Estimated by a model fitted to DFT

## CdF2(110) with an Au(100) overlayer
estimated r2SCAN+rVV10 results
remark: this method failed a lab check: work of separation
ideal work of separation: 0.8 J m-2

## Ca3BN3(110) with a LaNi2(100) overlayer
estimated r2SCAN+rVV10 results
remark: this method failed a lab check: work of separation
ideal work of separation: 1.6 J m-2